A fitted model's guesses (not simulated directly):

Calculations on Nb4Fe2Sn5 in P-3, No. 147 with ML-r²SCAN yield a bare plasma frequency ω_pl of 2.04 eV.
Calculations on Li6SbNi in Cmme, No. 67 with ML-HSE06 yield an estimated bandgap of 0.00 eV.
With ML-r²SCAN, we obtain for CuHfSnO5 in Cmm2, No. 35 (remark: without LO-TO splitting) an ω_max(Γ) of 746 cm^-1.
Calculations on Sm3Y4PaBr13 in C2/c, No. 15 with ML-r2SCAN and r2SCAN+rVV10 yield an electronic part of the relative permittivity (ε_el) of 6.88.
Calculations on Co2NbNi in Fm-3m, No. 225 with ML-r2SCAN, quasi-harmonic to first order yield a r2SCAN-calculated average linear thermal expansivity at T = 300 K of 9.6 10⁻⁶/K.
With ML-r²SCAN, we obtain for wurtzite-stannite Cu2MgSiS4 an effective mass of electrons of 0.31 m_0.
Calculations on Tl7Ni8SnI8O48 in C2, No. 5 with ML-HSE06 yield an estimated bandgap of 0.83 eV.
Calculations on the (112) Sr5Ag2Pt surface in I4/mmm, No. 139 with ML-r²SCAN yield a WF of 2.49 eV.
Calculations on Sn as a dilute alloying solute in Cu in I4_1/amd, No. 141 with ML-r²SCAN yield an enthalpy of solution from the pure element of 0.49 eV.
With ML-r2SCAN+rVV10 with HSE06 band edges, we obtain for Ir(111) on LiCl(001) (rock salt structure) a Schottky barrier Φ_n of 4.62 eV.
With ML-r²SCAN, we obtain for the (110) La3BiO6 surface in Cmc2_1, No. 36 an ionization potential of 4.45 eV.
Calculations on SrZrSb2 in R-3m, No. 166 with ML-r2SCAN+rVV10 yield a bare plasma frequency ω_pl of 2.37 eV.